Estimated by a model fitted to DFT

monoclinic HfO2, nearest-neighbor pair of substitutional indium on the hafnium sublattice and silver on the hafnium site; surrogate HSE06 (remark: shallow levels aren't counted); ε(+1/0) referenced to the valence band edge: 0.35 eV